Estimates, from a fitted model

ML-estimated band gap [electron volts]
Al0.77In0.23As0.47Sb0.53 [F-43m]: 1.5
VK$_{3}$C$_{4}$O$_{16}$: 2.5
Zn$_{0.99}$Ga$_{0.01}$Sb$_{0.01}$Se$_{0.99}$: 2.6
EuCl$_{1.8}$F$_{0.2}$: 3.5
CsZrCuO3: 3.0
KCe2CuSe4: 1.6
K$_{2}$Cd$_{3}$Sn$_{2}$S$_{8}$: 2.5
Gd$_{1.7}$Ga$_{0.3}$O$_{3}$: 5.5